Learned estimates of DFT results for possibly hypothetical materials.

ML-r2SCAN+rVV10 run on KBa2GeBiI2(CN2) (P3m1) finished: estimated energy band gap = 1.18 eV
ML-DFT (r2SCAN) run on Ce3Al3Si2 (Cmcm) finished: estimated energy band gap = 0.00 eV